Machine-learning estimates, not calculations

Q: What does surrogate HSE06 give for the Si_Zr substitutional defect adjacent to one H atom in an interstitial position in monoclinic ZrO2?
A: The complex binding energy, Si_Zr(0) + H_i(-1) → Si_Zr–H_i(-1) is 1.48 eV.

Q: What does ML-estimated r2SCAN give for migration of interstitial Bi in Al2O3 [C2/m] (θ-phase, charge +1)?
A: The migration barrier is 0.92 eV.